Ga$_2$Te$_3$ (space group #146) by ML-r2SCAN+rVV10 -> electron band mass 0.43 mₑ
LiSnVO$_4$ (space group #74) by ML-r2SCAN+U -> electron band mass 2.76 mₑ
La2NiSnO6 (space group R-3) by ML-r2SCAN+U -> electron band mass 2.08 mₑ
CaCu$_2$S$_2$ (space group #164) by ML-r2SCAN, without spin-orbit coupling, over all directions -> electron band mass 0.246 mₑ
NaSr$_4$Tl$_2$Fe$_5$O$_{15}$ (space group #194) by ML-r2SCAN+U -> electron band mass 0.57 mₑ
Cs$_3$TlSb$_2$ (space group #12) by ML-DFT (r2SCAN) -> electron band mass 0.87 mₑ
Si$_{24}$H$_{24}$I$_2$BrN$_3$O$_6$ (space group #2) by ML-r2SCAN+rVV10 -> electron band mass 4.0 mₑ
RbYIn$_2$Se$_5$ (space group #14) by ML-r2SCAN+rVV10 -> electron band mass 0.28 mₑ
NaSn$_2$LaS$_4$ (space group #10) by ML-r2SCAN+rVV10 -> electron band mass 0.57 mₑ
Sr3(PO4)2 (space group Amm2) by ML-DFT (r2SCAN) -> electron band mass 0.50 mₑ
CuRuTaO$_6$ (space group #7) by ML-r2SCAN+U -> electron band mass 2.59 mₑ
PdS$_2$O$_5$ (space group #15) by ML-r2SCAN+rVV10 -> electron band mass 2.76 mₑ
Rb2TeO4 (space group P1) by ML-r2SCAN+rVV10 -> electron band mass 0.66 mₑ
InCe$_3$O$_8$ (space group #1) by ML-r2SCAN+U -> electron band mass 29 mₑ
LiGd$_2$RuO$_6$ (space group #12) by ML-DFT (r2SCAN) -> electron band mass 3.2 mₑ
CaTi$_2$WO$_8$ (space group #12) by ML-DFT (r2SCAN) -> electron band mass 1.43 mₑ